These notes report only estimates from a machine-learned model of what the named methods would give, not calculations or measurements. Some random noise has been added.

When a complex of an added S atom on top of the layer and Sb at a site normally held by S at nearest-neighbour separation in monolayer MoS2 is treated with ML-predicted HSE06, the neutral-state binding energy is 0.49 eV.
We report the ML-predicted HSE06 neutral binding energy (referenced to the two isolated neutral defects, positive if pairing is favoured) for the Li interstitial immediately neighbouring Mg at a site normally held by Sn in rutile SnO2 as 3.04 eV.
The value we adopt for the ML-predicted HSE06 binding energy (energy released when two neutral defects form a neutral pair) of the nearest-neighbour configuration of one Cr atom in an interstitial position and interstitial B in Ge is 2.2 eV.
Note on the 1NN complex of a vacant N site with Au substituting for Ga in wurtzite GaN: pairing energy (isolated neutral defects minus neutral pair, positive if bound) with ML-predicted HSE06 is about 5.53 eV.
The short answer is that the ML-predicted HSE06 pairing energy (isolated neutral defects minus neutral pair, positive if bound) for Si on the Be sublattice paired with a single La atom replacing Be at nearest-neighbour distance in BeO is -0.4 eV.
For the Au(111)/TiSi2(111) (C49 structure) boundary decorated with 4.9 N atoms per square nanometre (remark: not checked against measurements), the relaxed work of separation (cost per unit area of detaching the film, with the impurity on the more favourable face) expected from ML-predicted r2SCAN is 1.1 J/m².
Our ML-predicted r2SCAN estimate of the relaxed work of separation (cost per unit area of detaching the film, with the impurity on the more favourable face) for baddeleyite-type ZrO2(-111) covered first with Si at 0.20 monolayer coverage and then with Ag(001) (remark: not checked against measurements) is 0.7 J/m2.
With exchange and correlation described by ML-predicted HSE06, the binding energy (drop in energy from two distant neutral defects to one neutral pair) for the nearest-neighbour configuration of one Cr atom in an interstitial position and a vacancy on the O sublattice in InGaZnO4 (P2/m) is about 0.9 eV.
The pair binding strength (energy by which the neutral pair lies below its separate neutral constituents) obtained with ML-predicted HSE06 for the Ti interstitial and interstitial S in adjacent positions in the InGaZnO4 (P2/m) lattice is about 3.55 eV.
The entry for the 1NN complex of the vanadium-on-Si substitution with Pt at an interstitial site in SiGe, ordered as zinc blende (the real alloy is random) records the ML-predicted HSE06 neutral binding energy (referenced to the two isolated neutral defects, positive if pairing is favoured) as 1.7 eV.
System: Y(0001) on polar orthorhombic hafnia-type HfO2(210) with 9.6e14 Mn atoms per square centimetre between them (remark: not checked against measurements); functional: ML-predicted r2SCAN; impurity-modified work of separation: 2.0 J/m2.
For reference, the ML-predicted HSE06 neutral-pair binding energy (positive when the pair is more stable than its separate neutral parts) for silicon with the P_Si substitutional defect sitting right next to the Zr-on-Si substitution is 1.4 eV.
In this work, the binding energy for the first-neighbour pair formed by the N vacancy and the N interstitial in wurtzite GaN (remark: all defects neutral) at the ML-predicted HSE06 level is 6.6 eV.
Our ML-predicted r2SCAN estimate of the work of separation after relaxation for Ti-ended PbTiO3(100) (tetragonal perovskite structure) covered first with 9.2 S atoms per square nanometre and then with Au(111) (remark: not checked against measurements) is about 0.2 J/m².
